README: all listed values are machine-learned estimates of what the stated method would give and should not be cited as calculations or measurements. Some random noise has been added.

Result for Te occupying one Si site in the interfacial region of Re/SiGe(001) (remark: an idealized interface), surrogate r2SCAN level, segregation energy (best interface site versus semiconductor bulk, negative values favour pile-up): -1.3 eV.
With the surrogate r2SCAN functional, the dopant segregation energy (best interface site relative to the semiconductor interior, negative if the interface is preferred) for an extra Cr atom between lattice sites in the interfacial region of amorphous Hf0.5Zr0.5O1.45N0.36/Si(001) (remark: an idealized interface; a learned potential made the glass) works out to -0.4 eV.
What does surrogate r2SCAN give for the segregation energy (dopant energy at the best interface site minus that inside the semiconductor) of interstitial Mn at the plane of contact between Ga (α-gallium) and Si(111) (remark: an idealized interface)? -2.2 eV.
We report the surrogate r2SCAN segregation energy (final minus initial energy as the dopant leaves the semiconductor interior for the best interface site) for substitutional Mg at the buried interface of Mo3Si (A15)-covered Si(111) (remark: an idealized interface) as -2.78 eV.
